Surrogate-model predictions

crystal & theory & remark & work of separation [J/m²] \\
\hline
YAg(110)/PdAs2(110) interface & ML-r²SCAN+rVV10 & - & 2.7 \\
ScTe(10-13)/La2O2S(0001) interface & ML-r²SCAN+rVV10 & this method failed a lab check: work of separation & 1.38 \\
NbP(103)/PdHg(101) interface & ML-r²SCAN+rVV10 & - & 1.9 \\
I41/amd Mo2N(101) on P-3m1 PtSe2(0001) & ML-r²SCAN+rVV10 & - & 2.3 \\
Fm-3m TaN(100) on I4/mmm WSi2(110) & ML-r²SCAN+rVV10 & - & 3.19 \\
Hf(0001)/Ta(100) interface & ML-r²SCAN+rVV10 & - & 4.04 \\
SrRuO3(010)/Ta2Se(001) interface & ML-r²SCAN+rVV10 & - & 0.81 \\
DyH2(111)/Pd3S(110) interface & ML-r²SCAN+rVV10 & - & 2.81 \\
YPd3(100)/ScPtSb(100) interface & ML-r²SCAN+rVV10 & this method failed a lab check: work of separation & 2.66 \\
TiAl3(112)/Li3As(0001) interface & ML-r²SCAN+rVV10 & this method failed a lab check: work of separation & 0.94 \\
P6/mmm YCu5(0001) on Pnnm RuP2(010) & ML-r²SCAN+rVV10 & this method failed a lab check: work of separation & 3.15 \\
Pd(111) in contact with B-terminated aluminium diboride-structured TiB2(0001) & ML-r²SCAN+rVV10 & this method has passed no lab check, and failed one on pairs that react & 4.5 \\
I4/mmm In(101) on P-3m1 Co2AlSi2(11-20) & ML-r²SCAN+rVV10 & - & 1.78 \\
C2/m Pt3Si(110) on Cmcm BaPdS2(110) & ML-r²SCAN+rVV10 & this method failed a lab check: work of separation & 1.2 \\
V2C(110)/LaN(100) interface & ML-r²SCAN+rVV10 & this method failed a lab check: work of separation & 2.8 \\
TiSe2(0001)/LiCl(100) interface & ML-r²SCAN+rVV10 & this method failed a lab check: work of separation & 0.22 \\